# ML estimates

[an ML model of a dielectric-dependent hybrid with spin–orbit coupling] LaSc0.25Lu0.75O3/K0.5Na0.5NbO3 interface on a (001) LaGaO3 substrate (remark: this method failed a lab check): barrier height for electrons going from LaSc0.25Lu0.75O3 to K0.5Na0.5NbO3 = -3.75 eV
[an ML model of a dielectric-dependent hybrid with spin–orbit coupling] Ba0.5Sr0.5ZrO3/Ba0.5Sr0.5HfO3 interface on a (001) Ba0.5Sr0.5HfO3 substrate (remark: this method failed a lab check): barrier height for electrons going from Ba0.5Sr0.5ZrO3 to Ba0.5Sr0.5HfO3 = 0.46 eV
[an ML model of a dielectric-dependent hybrid with spin–orbit coupling] SrHf0.5Ti0.5O3/PbHfO3 interface on a (001) LaAl0.5In0.5O3 substrate (remark: this method failed a lab check): barrier height for electrons going from SrHf0.5Ti0.5O3 to PbHfO3 = -0.36 eV
[an ML model of a dielectric-dependent hybrid with spin–orbit coupling] β-Al0.25In0.25Ga1.5O3/β-In0.25Ga1.75O3 on β-Al1.5In0.5O3(001) (remark: this method failed a lab check): barrier height for electrons going from β-Al0.25In0.25Ga1.5O3 to β-In0.25Ga1.75O3 = -0.17 eV
[an ML model of a dielectric-dependent hybrid with spin–orbit coupling] LaGaO3/KTa0.5Nb0.5O3 on PbTiO3(001) (remark: this method failed a lab check): barrier height for electrons going from LaGaO3 to KTa0.5Nb0.5O3 = -2.38 eV
[an ML model of a dielectric-dependent hybrid with spin–orbit coupling] LaGa0.25Sc0.75O3/KNbO3 interface on a (001) PrScO3 substrate (remark: this method failed a lab check): barrier height for electrons going from LaGa0.25Sc0.75O3 to KNbO3 = -3.37 eV
[an ML model of a dielectric-dependent hybrid with spin–orbit coupling] SrSn0.25Ti0.75O3/Sr0.5Pb0.5Hf0.75Ge0.25O3 interface on a (001) NaTa0.5Sb0.5O3 substrate (remark: this method failed a lab check): barrier height for electrons going from SrSn0.25Ti0.75O3 to Sr0.5Pb0.5Hf0.75Ge0.25O3 = 1.18 eV
[an ML model of a dielectric-dependent hybrid with spin–orbit coupling] β-Al0.75Ga1.25O3/β-BiScO3 interface on a (001) β-Ga2O3 substrate (remark: this method failed a lab check): barrier height for electrons going from β-Al0.75Ga1.25O3 to β-BiScO3 = -0.78 eV
[an ML model of a dielectric-dependent hybrid with spin–orbit coupling] La0.5Y0.5GaO3/Ba0.5Ca0.5SnO3 on PrScO3(001) (remark: this method failed a lab check): barrier height for electrons going from La0.5Y0.5GaO3 to Ba0.5Ca0.5SnO3 = -2.14 eV
[an ML model of a dielectric-dependent hybrid with spin–orbit coupling] SrSnO3/LaGa0.5Sc0.5O3 on LaAl0.5Ga0.5O3(001) (remark: this method failed a lab check): barrier height for electrons going from SrSnO3 to LaGa0.5Sc0.5O3 = 2.50 eV
[an ML model of a dielectric-dependent hybrid with spin–orbit coupling] BiAl0.25Sc0.75O3/BiGaO3 on SrTiO3(001) (remark: this method failed a lab check): barrier height for electrons going from BiAl0.25Sc0.75O3 to BiGaO3 = -0.15 eV
[an ML model of a dielectric-dependent hybrid with spin–orbit coupling] KTa0.25Nb0.75O3/PbHfO3 interface on a (001) LaScO3 substrate (remark: this method failed a lab check): barrier height for electrons going from KTa0.25Nb0.75O3 to PbHfO3 = 1.05 eV
[an ML model of a dielectric-dependent hybrid with spin–orbit coupling] SrSnO3/NaTa0.5Sb0.5O3 interface on a (001) BaTiO3 substrate (remark: this method failed a lab check): barrier height for electrons going from SrSnO3 to NaTa0.5Sb0.5O3 = 0.47 eV
[an ML model of a dielectric-dependent hybrid with spin–orbit coupling] Sr0.5Ca0.5HfO3/Ba0.5Ca0.5Sn0.25Ge0.75O3 on AgTa0.25Nb0.75O3(001) (remark: this method failed a lab check): barrier height for electrons going from Sr0.5Ca0.5HfO3 to Ba0.5Ca0.5Sn0.25Ge0.75O3 = -3.53 eV
[an ML model of a dielectric-dependent hybrid with spin–orbit coupling] Ba0.5Pb0.5TiO3/SrHfO3 interface on a (001) LaScO3 substrate (remark: this method failed a lab check): barrier height for electrons going from Ba0.5Pb0.5TiO3 to SrHfO3 = 2.53 eV
[an ML model of a dielectric-dependent hybrid with spin–orbit coupling] β-In0.5Ga1.5O3/β-Al0.25In0.25Ga1.5O3 on β-Ga2O3(001) (remark: this method failed a lab check): barrier height for electrons going from β-In0.5Ga1.5O3 to β-Al0.25In0.25Ga1.5O3 = 0.35 eV
[an ML model of a dielectric-dependent hybrid with spin–orbit coupling] SrSn0.75Ti0.25O3/AgTaO3 interface on a (001) SrTiO3 substrate (remark: this method failed a lab check): barrier height for electrons going from SrSn0.75Ti0.25O3 to AgTaO3 = -1.15 eV
[an ML model of a dielectric-dependent hybrid with spin–orbit coupling] β-Al0.5In0.25Ga1.25O3/β-Al1.25Ga0.75O3 interface on a (010) β-Al0.25Ga1.75O3 substrate (remark: this method failed a lab check): barrier height for electrons going from β-Al0.5In0.25Ga1.25O3 to β-Al1.25Ga0.75O3 = 1.10 eV
[an ML model of a dielectric-dependent hybrid with spin–orbit coupling] Sr0.5Pb0.5SnO3/CaZrO3 on LaScO3(001) (remark: this method failed a lab check): barrier height for electrons going from Sr0.5Pb0.5SnO3 to CaZrO3 = 1.89 eV
[an ML model of a dielectric-dependent hybrid with spin–orbit coupling] KTaO3/Ba0.5Sr0.5Zr0.25Ti0.75O3 interface on a (001) La0.5Y0.5ScO3 substrate (remark: this method failed a lab check): barrier height for electrons going from KTaO3 to Ba0.5Sr0.5Zr0.25Ti0.75O3 = -0.07 eV
[an ML model of a dielectric-dependent hybrid with spin–orbit coupling] β-Ga2Se3/β-AlIn0.5Ga0.5O3 on β-AlIn0.5Ga0.5O3(001) (remark: this method failed a lab check): barrier height for electrons going from β-Ga2Se3 to β-AlIn0.5Ga0.5O3 = 0.44 eV
[an ML model of a dielectric-dependent hybrid with spin–orbit coupling] β-Al0.25In0.25Ga1.5O3/β-AlIn0.25Ga0.75O3 on β-Al1.25In0.5Ga0.25O3(−201) (remark: this method failed a lab check): barrier height for electrons going from β-Al0.25In0.25Ga1.5O3 to β-AlIn0.25Ga0.75O3 = 0.50 eV
[an ML model of a dielectric-dependent hybrid with spin–orbit coupling] La0.5Bi0.5AlO3/BaTiO3 on SrTiO3(001) (remark: this method failed a lab check): barrier height for electrons going from La0.5Bi0.5AlO3 to BaTiO3 = -1.08 eV
[an ML model of a dielectric-dependent hybrid with spin–orbit coupling] β-Al0.75In0.5Ga0.75O3/β-In0.25Ga1.75O3 interface on a (−201) β-AlIn0.25Ga0.75O3 substrate (remark: this method failed a lab check): barrier height for electrons going from β-Al0.75In0.5Ga0.75O3 to β-In0.25Ga1.75O3 = -0.23 eV